crystal  space group  case  method  result
Cs₂CaSrBi₂  No. 115  -  ML-r2SCAN+rVV10 shifted to the HSE06 gap  c-axis refractive index at 589 nm 3.3
BaTb₂Se₄  No. 62  (001) surface  ML-r2SCAN  isotropic part of the surface stress tensor (positive for tension) 0.2 N/m
RbAt₂  No. 139  -  ML-HSE06  estimated smallest valence-to-conduction band separation at the same k-point 1.6 eV
Li3Fe(PO4)2  C2/c  -  ML-r2SCAN+U  12 component of the elastic stiffness tensor in Voigt notation 53 GPa
CaZn₃Cu₅As₂Pt₆  No. 107  -  ML-r2SCAN  unscreened plasma energy of the conduction electrons 4.0 eV
Rb₃Tl₂Br₅  No. 12  -  ML-r2SCAN+rVV10 shifted to the HSE06 gap  refractive index at a wavelength of 589 nm 1.9
CrN₂  No. 187  -  ML-r2SCAN shifted to the HSE06 gap  direct absorption onset at α = 1 μm⁻¹ 1.3 eV
1T-Gd₂CBr₂  -  -  ML-r2SCAN+rVV10  highest LO phonon frequency at Γ 494 cm^-1